Machine-learning estimates, not calculations

At the ML-estimated HSE06 level, As on Ge's site next to C on Ge's site in quartz-type GeO2 shows a binding energy of the neutral pair of 0.78 eV.
According to estimated HSE06, the nearest-neighbour pair of Co on the Si sublattice and substitutional Pd on the C site in 3C-SiC has a binding energy (positive if they attract) (Co_Si(0) + Pd_C(+1) → Co_Si–Pd_C(+1)) of 2 eV.
According to surrogate HSE06, a Na atom occupying a Ga site paired with a Sc_Ga substitution in zinc-blende GaAs has a binding energy (positive if they attract) (Na_Ga(-2) + Sc_Ga(0) → Na_Ga–Sc_Ga(-2)) of -0.02 eV.
According to ML-predicted HSE06, As on the P sublattice next to a single Si atom replacing P in zinc-blende InP (space group F-43m) has a pair binding energy at total charge -1 of 0.01 eV.
At the ML-HSE06 level, a nearest-neighbor pair of I replacing an O atom and C substituting for O in monoclinic HfO2 (remark: shallow levels aren't counted) shows a thermodynamic charge transition level (+2/+1) from the valence band of 2.54 eV.
According to ML-estimated HSE06, the V_O defect in the first coordination shell of Al substituting for In in InGaZnO4 (space group P2/m) (an ordered alloy) has a fixed-charge binding energy (q = 0) of -0.18 eV.
At the surrogate HSE06 level, the Re-on-Zr substitution in the first coordination shell of the Cd-on-Zr substitution in HfZrO4 (space group Pc) (an ordered alloy) (remark: shallow levels aren't counted) shows a ε(0/-1) above the valence band maximum of 3.16 eV.
According to ML-HSE06, a nearest-neighbor pair of an extra, interstitial H atom and Nb on the Ga site in β-Ga2O3 (space group C2/m) has a binding energy in the neutral charge state of 0.12 eV.